1. Mn4Zn2H3F9 (R3): ML-r2SCAN+U estimated VBM–CBM gap 2.99 eV
2. BaSn(AsO4)2 (P-3): ML-DFT-r2SCAN estimated VBM–CBM gap 3.75 eV
3. Mg4Ta6Mo6InGaC9 (P1): ML-DFT-r2SCAN estimated VBM–CBM gap 0.00 eV
4. KZnSb4W6C5 (Amm2): ML-r2SCAN+rVV10 estimated VBM–CBM gap 0.00 eV
5. YAuSb2 (P4/nmm): ML-DFT-r2SCAN estimated VBM–CBM gap 0.00 eV
6. KHSi2O5 (Pnma): ML-DFT-r2SCAN estimated VBM–CBM gap 5.66 eV
7. InCuBiSbAu4 (Cmmm): ML-DFT-r2SCAN estimated VBM–CBM gap 0.00 eV
8. FeTi2O6 (P42/mnm): ML-r2SCAN+U estimated VBM–CBM gap 0.36 eV